Estimates, from a fitted model

ML-estimated band gap [electronvolts]:
Ho0.96Bi0.04PO4 7.38
hafnium palladium sulfide Hf₀.₉Pd₀.₁S₂ 1.59
aluminum europium niobium oxide AlEu₂NbO₆ (#14) 1.76
GaAsTe₂O₈ 4.10
rubidium zinc chloride Rb₆Zn₃Cl₁₀ 5.63
Bi₁.₅₇In₀.₄₃Te₂S 0.35
B6SiSb 2.42
BaSrZnP0.8As1.2 1.17
Na₆Cr₃Ag₂Se₂O₁₉ 2.06
lithium vanadium nickel selenide LiV₀.₉₅Ni₀.₀₅Se₂ 0.62
rubidium vanadium palladium fluoride RbV₂PdF₁₀ 2.51
tantalum niobium fluoride Ta₀.₃Nb₁.₇F₅ 1.19
EuCdSnSe4 1.93
CdCl₄K₂ 5.09